Rough figures, taken from calculations and perturbed at random

In0.5Ga0.5As, with In and Ga in alternate (001) planes (the real alloy is mostly random), Mo_int(+2), unpaired electrons: 2; approximate r2SCAN (remark: The search reached its limit of time before it had tried every likely hop, so a lower path is likelier than usual; If the spin changes on the way, to 4 unpaired electrons, the barrier in r2SCAN could be as low as 0.62 eV; If the spin changes on the way, to 4 unpaired electrons, the barrier in HSE06 could be as low as 0.62 eV); hopping barrier for long-range diffusion (within the (0 0 1) plane) 0.49 eV
ordered zincblende SiGe, vanadium diffusing interstitially, q=0, unpaired electrons: 1; approximate DFT-r2SCAN (remark: If the spin changes on the way, to 5 unpaired electrons, the barrier in r2SCAN could be as low as 0.89 eV; If the spin changes on the way, to 5 unpaired electrons, the barrier in HSE06 could be as low as 0.68 eV; If the spin changes on the way, to 3 unpaired electrons, the barrier in r2SCAN could be as low as 1.07 eV; If the spin changes on the way, to 3 unpaired electrons, the barrier in HSE06 could be as low as 0.86 eV); migration barrier (in all three dimensions) 1.18 eV
Co, Ag substituting Co and migrating via a Co vacancy, hcp; approximate r2SCAN; migration barrier (within the (0 0 1) plane) 1.12 eV
YOF (R-3m), Ag migration by the interstitial mechanism, rhombohedral, charge +1; approximate HSE06; migration energy (in all three dimensions) 2.62 eV